| formula | symmetry | functional | result |
|---|---|---|---|
| BaAu2Ag2 | I4/mmm | ML-DFT (r2SCAN) | Θ_D 145 K |
| La2Zr3Ti2C6 | No. 166 | ML-DFT (r2SCAN) | mass per unit volume 6.17 g/cm3 |